1. amorphous Ti1O0.8N0.8 on 4H-SiC: ML-r²SCAN with hybrid band edges (remark: a learned potential made the glass; this method failed a lab check) CBO (Ti1O0.8N0.8 relative to 4H-SiC) -0.9 eV
2. a-NbO1.52N0.65/InP: ML-r²SCAN with hybrid band edges (remark: a learned potential made the glass; this method failed a lab check) CBO (Nb1O1.52N0.65 relative to InP) 0.8 eV
3. a-Zr0.9P0.1O2.05/GaN: ML-r²SCAN with hybrid band edges (remark: a learned potential made the glass; this method failed a lab check) CBO (Zr0.9P0.1O2.05 relative to GaN) 1.6 eV
4. a-AlGaO3/InAs: ML-r²SCAN with hybrid band edges (remark: a learned potential made the glass; this method failed a lab check) CBO (AlGaO3 relative to InAs) 2.2 eV
5. a-Y0.9Sr0.1O1.45/4H-SiC: ML-r²SCAN with hybrid band edges (remark: a learned potential made the glass; this method failed a lab check) CBO (Y0.9Sr0.1O1.45 relative to 4H-SiC) -0.2 eV
6. a-Pr0.6Hf0.4O1.7/GaN: ML-r²SCAN with hybrid band edges (remark: a learned potential made the glass; this method failed a lab check; 4f levels left out) CBO (Pr0.6Hf0.4O1.7 relative to GaN) 1.7 eV
7. amorphous P0.8Ga0.2O2.3 on 4H-SiC: ML-r²SCAN with hybrid band edges (remark: a learned potential made the glass; this method failed a lab check) CBO (P0.8Ga0.2O2.3 relative to 4H-SiC) 3.9 eV
8. a-HfTiO4/Si: ML-r²SCAN with hybrid band edges (remark: a learned potential made the glass; this method failed a lab check) CBO (HfTiO4 relative to Si) 0.5 eV
9. amorphous B2Sr2O5 on GaN: ML-r²SCAN with hybrid band edges (remark: a learned potential made the glass; this method failed a lab check) CBO (B2Sr2O5 relative to GaN) 2.3 eV
10. a-Zr0.7Hf0.3O1.22N0.52/InGaAs2: ML-r²SCAN with hybrid band edges, after melting in r²SCAN (remark: this method failed a lab check) CBO (Zr0.7Hf0.3O1.22N0.52 relative to InGaAs2) 1.8 eV
11. a-Be0.6Ge0.4O1.2N0.13/1L WSe2: ML-r²SCAN with hybrid band edges (remark: a learned potential made the glass; this method failed a lab check) CBO (Be0.6Ge0.4O1.2N0.13 relative to WSe2) 0.8 eV